YZn<sub>12</sub>/Ga<sub>2</sub>AsP(001) contact | ML-r²SCAN | specific interface energy γ<sub>i</sub>: 0.6 J/m²
PtSn<sub>4</sub>/GaSb(100) contact | ML-r²SCAN | specific interface energy γ<sub>i</sub>: 0.5 J/m²
VPd<sub>3</sub>/Si(100) contact | ML-r²SCAN | specific interface energy γ<sub>i</sub>: -0.8 J/m²
WIr/GaP(100) contact | ML-r²SCAN | specific interface energy γ<sub>i</sub>: 1.1 J/m²
YB<sub>2</sub>/c-BN(110) contact | ML-r²SCAN | specific interface energy γ<sub>i</sub>: 3.6 J/m²
NbCr<sub>2</sub>/SiGe(100) contact | ML-r²SCAN | specific interface energy γ<sub>i</sub>: 0.5 J/m²
LaPt<sub>5</sub>/β-Ga<sub>2</sub>O<sub>3</sub>(010) contact | ML-r²SCAN | specific interface energy γ<sub>i</sub>: 1.0 J/m²
ZrGe<sub>2</sub>/AlGaAs<sub>2</sub>(001) contact | ML-r²SCAN | specific interface energy γ<sub>i</sub>: 0.2 J/m²